Surrogate-model predictions

α-Al2O3 (R-3c), complex of zirconium at an aluminum site and a nitrogen atom at an interstitial site | ML-estimated HSE06 (remark: shallow levels aren't counted) | ε(+3/+2) − E_V: 0.91 eV
HfO2, vacancy-assisted P on O sites (with V_O) carrying total charge +3, polar orthorhombic | ML-estimated r2SCAN | activation energy for migration: 1.69 eV
SiC (P63mc), I hopping via vacancies, 4H, on C's site, paired with a vacancy of C, charge +1 | ML-estimated HSE06 | migration barrier: 5.1 eV